Machine-learning estimates, not calculations

Within ML-HSE06 hybrid DFT, interstitial C (C_{i}) diffusion in CdTe (q=-2) is found to have a migration barrier of 1 eV.